Properties predicted by machine learning for known or invented materials (not first-principles results)

Calculations on Nb_i diffusion in CsKAgNbS4 (C2/c) (ion charge: 1, path: the easiest) with ML-HSE06 on a learned potential's paths yield a migration barrier of 0.81 eV.